Values estimated by a neural network for materials that may not exist (not first-principles results).

Calculations on Ca8Co3Cu12Ge16Ru in Cmmm with ML-r²SCAN yield an absorption cross section per unit volume of a small sphere in water from 700 to 1350 nm of 5.3 μm²/μm³. Calculations on Ni₄In₂Zn₁₂Ti₂Hf in Pmm2 with ML-r²SCAN yield an absorption cross section per unit volume of a small sphere in water from 700 to 1350 nm of 4.2 μm²/μm³.